These notes report only estimates from a machine-learned model of what the named methods would give, not calculations or measurements. Some random noise has been added.

In the case of a nearest-neighbor Ti_Ge–Crᵢ pair in diamond-cubic Ge (No. 227), the E_b (positive if bound) for neutral pair from neutral constituents from estimated HSE06 is about 1.68 eV.
For the complex formed when a single W interstitial joins a single Sn4V defect in diamond cubic silicon, the capture energy (drop in energy on adding one neutral interstitial to the neutral cluster) expected from estimated HSE06 is about 2.0 eV.
Going by estimated HSE06, the E_b (> 0 is attractive) for neutral pair from neutral constituents for a complex of tin replacing silicon and an interstitial fluorine atom (Sn(Si)–Fᵢ) in zinc blende SiGe (F4̄3m, ordered mixed crystal) should be about 0.7 eV.
The table lists the estimated HSE06 E_b (neutral pair from neutral constituents, > 0 is attractive) for the B-Zn pair (B_Si–Zn_Si) in diamond cubic Si as 0.71 eV.
Based on estimated HSE06, the pair binding energy for neutral defects (positive means attraction) for a pair made of substitutional Sr and Mo in an interstitial position in diamond cubic elemental silicon is estimated at 2.22 eV.
The sequential binding energy (energy with which the preformed neutral cluster holds one further neutral interstitial) that estimated HSE06 assigns to diamond-cubic germanium containing the Co_i defect attached to a complex of one vacancy and two Se on adjoining lattice sites is about 2.5 eV.
The pairing energy (neutral defects, energy cost of separating the pair) for Se_Ge–Fe_i in α-germanium, according to estimated HSE06, is 1.5 eV.
Evaluating the pairing energy (positive = bound) for neutral pair from neutral constituents for a defect pair of a zirconium-for-germanium substitution and interstitial sodium in zinc-blende SiGe (an ordered alloy) with estimated HSE06 gives about 1.17 eV.
The binding energy for neutral pair from neutral constituents (energy released on pairing) obtained with estimated HSE06 for Ru on Si's site next to interstitial Cu in zinc-blende SiGe (F-43m, an ordered alloy) is 1.5 eV.
For the Bi–Nb complex ($\mathrm{Bi_{Si}}$–$\mathrm{Nb_{i}}$) in elemental silicon-I, we find the estimated HSE06 pairing energy for neutral pair from neutral constituents (energy released on pairing) to be 0.2 eV.
In this work, the binding energy (positive if they attract) (between neutral defects) for the cobalt-hydrogen pair (Coᵢ–H_Ge) in zincblende SiGe (F4̄3m, ordered alloy phase) at the estimated HSE06 level is about 3.56 eV.
The estimated HSE06 data give the pairing energy (isolated defects minus complex) for neutral defects for the Sn-Ni pair ($\mathrm{Sn_{Si}}$–$\mathrm{Ni_{i}}$) in zinc-blende Si$_{0.5}$Ge$_{0.5}$ (an ordered alloy) as 0.2 eV.
Density functional theory with estimated HSE06 puts the pairing energy (neutral defects, isolated defects minus complex) for an Al–As defect pair (Al_Ge–As_Ge) in diamond-cubic Ge at 1.15 eV.
Next is a pair made of a substitutional La atom and a substitutional Au atom in diamond cubic Si (Fd3̄m), where estimated HSE06 puts the association energy for neutral pair from neutral constituents (positive = bound) at about 1.7 eV.
The table lists the estimated HSE06 interstitial binding energy (relative to the existing neutral cluster and a distant neutral interstitial, positive if bound) for the S3V complex in diamond cubic Si (Fd-3m) after capturing a single Zr interstitial as 2.41 eV.
